| compound | space group | case | functional | remark | (+1/0) donor level above the valence band [eV] |
|---|---|---|---|---|---|
| ZnGaAsTe | R3m | Al on Zn's site | ML-HSE06 | further charges may be stable | 1.13 |